Estimates for ideal, clean interfaces

formula; method; remark; work of separation [J/m²]
hexagonal MoS₂ (0001) covered by cubic CdS (110); surrogate r2SCAN+rVV10; -; 0.27
Ti₃InN (111) covered by Ru (0001); surrogate r2SCAN+rVV10; -; 5.01
Pd (110) covered by Ta₂N (0001); surrogate r2SCAN+rVV10; -; 5.5
LaPt₂ (110) covered by Ti₃B₄ (001); surrogate r2SCAN+rVV10; -; 3.32
Fm-3m Pd(100) on P4132 Mo3Al2C(100); surrogate r2SCAN+rVV10; -; 4.45
Li₃N (112̄0) covered by Ta₂B (211); surrogate r2SCAN+rVV10; this method failed a lab check: work of separation; 2.82
Pnma GeSe(100) on Fm-3m CeO2(111); surrogate r2SCAN+rVV10; -; 0.64
tetragonal MoO₂ (001) covered by Nb₃Se₄ (112̄0); surrogate r2SCAN+rVV10; -; 1.09